These calculated values have been blurred a little, so none is exact

When the 1NN complex of the O monovacancy with a vacancy left by a missing O atom in monoclinic HfO2 (P21/c) is calculated with approximate HSE06, the transition level for +2/+1 relative to the VBM is 3.32 eV.